A fitted model's guesses for materials that may not exist (not simulated directly):

BaCaSn$_2$O$_6$ (P4/mmm), neutral Ca vacancy, Ca-rich growth conditions
functional: ML-DFT-r2SCAN
formation energy: 9.67 eV

Zr$_3$SnO$_2$(AsO$_4$)$_4$ (C2/m), neutral O vacancy, O-rich growth conditions
functional: ML-DFT-r2SCAN
formation energy: 2.08 eV

CoGaGe (P21/m), neutral Ga vacancy, Ga-rich
functional: ML-DFT-r2SCAN
formation energy: 0.99 eV

Hg5In2S8 (I-4m2), neutral S vacancy, S-rich
functional: ML-DFT-r2SCAN
formation energy: 1.22 eV

Ba8LaZr6TaO24 (Pm-3m), neutral La vacancy, La-rich
functional: ML-DFT-r2SCAN
formation energy: 13.07 eV

TaPd$_2$Au (Pmmm), neutral Au vacancy, Au-rich growth conditions
functional: ML-DFT-r2SCAN
formation energy: 1.50 eV

Hf$_2$ZrN (R$\bar{3}$m), neutral Hf vacancy, Hf-rich growth conditions
functional: ML-DFT-r2SCAN
formation energy: 3.25 eV

Cu$_3$PNi$_4$ (Pmn2$_1$), neutral Cu vacancy, Cu-rich growth conditions
functional: ML-DFT-r2SCAN
formation energy: 0.60 eV

Rb$_2$Ga$_3$AgBiBr$_9$Cl$_6$ (Pc), neutral Br vacancy, Br-rich growth conditions
functional: ML-r2SCAN+rVV10
formation energy: 2.28 eV

MgGe$_2$O$_5$ (Pbam), neutral O vacancy, O-rich growth conditions
functional: ML-DFT-r2SCAN
formation energy: 4.40 eV

C$_3$CuAl$_4$ (Im$\bar{3}$m), neutral Cu vacancy, Cu-rich growth conditions
functional: ML-DFT-r2SCAN
formation energy: 0.05 eV

NiCo$_4$RhS$_8$ (R3m), neutral Rh vacancy, Rh-rich growth conditions
functional: ML-DFT-r2SCAN
formation energy: 2.17 eV

SrB$_4$O$_7$ (Pnma), neutral Sr vacancy, Sr-rich growth conditions
functional: ML-DFT-r2SCAN
formation energy: 11.46 eV

Ca$_2$Ag$_3$ZnSn$_4$ (P$\bar{4}$m2), neutral Ag vacancy, Ag-rich growth conditions
functional: ML-DFT-r2SCAN
formation energy: 0.43 eV

Na$_4$Sr$_2$SiP$_4$ (Cc), neutral Sr vacancy, Sr-rich growth conditions
functional: ML-DFT-r2SCAN
formation energy: 4.35 eV

Zr$_2$Tl$_2$N (P$\bar{3}$m1), neutral Zr vacancy, Zr-rich growth conditions
functional: ML-DFT-r2SCAN
formation energy: 2.29 eV